# Properties predicted by machine learning for materials that may not exist (not calculations)

LaSc15Co3Ni2Ir6 [R-3m] by ML-r2SCAN meta-GGA -> shear modulus 46 GPa
Nb2MnB2 [P4/mbm], (201) face by ML-RPBE -> adsorption energy of N by RPBE -1.5 eV
Ca2Al6S11 [P4_2/mnm], (100) face by ML-r2SCAN meta-GGA -> ionization energy 6.3 eV
Zr2O(VO4)2 [Cmce], neutral Va_O defect, in the oxygen-rich limit by ML-r2SCAN meta-GGA -> formation energy 4.5 eV